Compound, Symmetry, System, Method, Remark, Result
BiFS, No. 29, -, ML-r²SCAN, -, bulk elastic modulus 53 GPa
amorphous Ga11Ge34Se39S16 (at.%), -, -, ML-r²SCAN+D3, a learned potential made the glass, predicted bandgap without tail states 1.7 eV
VZn3 on InGaP2(110), -, -, ML-r²SCAN with HSE06 band edges, this method failed a lab check, n-type SBH 0.8 eV
NaHoTe2, No. 166, (10-14) surface, ML-r²SCAN+rVV10, 4f levels left out, VBM depth below vacuum 5.0 eV